{"compound": "GeMnF6", "space_group": "Pnna", "method": "ML-r2SCAN+U", "energy difference from the first conduction band to the next with the same spin [eV]": 1.2}
{"compound": "K3Ba2NpO6", "space_group": "C2/m", "method": "ML-r2SCAN", "energy difference from the first conduction band to the next with the same spin [eV]": 0.0}
{"compound": "CsLiMnSe2", "space_group": "I-4m2", "method": "ML-r2SCAN+rVV10", "energy difference from the first conduction band to the next with the same spin [eV]": 0.1}
{"compound": "Eu2FeSi2O7", "space_group": "P-421m", "method": "ML-r2SCAN+U", "energy difference from the first conduction band to the next with the same spin [eV]": 0.8}
{"compound": "SrGdCuO2(AlO3)", "space_group": "P4bm", "method": "ML-r2SCAN", "energy difference from the first conduction band to the next with the same spin [eV]": 2.9}
{"compound": "GaAsV8S16", "space_group": "P-4m2", "method": "ML-r2SCAN", "energy difference from the first conduction band to the next with the same spin [eV]": 0.0}
{"compound": "MgTa2Mn2Nb2Fe2O16", "space_group": "C2/c", "method": "ML-r2SCAN+U", "energy difference from the first conduction band to the next with the same spin [eV]": 0.0}
{"compound": "CuScTeO6", "space_group": "P4_2nm", "method": "ML-r2SCAN+U", "energy difference from the first conduction band to the next with the same spin [eV]": 0.0}
{"compound": "Cs2KCu2C4O12", "space_group": "P2_1/c", "method": "ML-r2SCAN", "energy difference from the first conduction band to the next with the same spin [eV]": 0.0}
{"compound": "Mg2Cu3O5", "space_group": "Immm", "method": "ML-r2SCAN", "energy difference from the first conduction band to the next with the same spin [eV]": 0.1}
{"compound": "NaCo2HoF8", "space_group": "I4/mmm", "method": "ML-r2SCAN", "energy difference from the first conduction band to the next with the same spin [eV]": 0.0}
{"compound": "In2Sc2US6", "space_group": "C2/m", "method": "ML-r2SCAN+rVV10", "energy difference from the first conduction band to the next with the same spin [eV]": 0.1}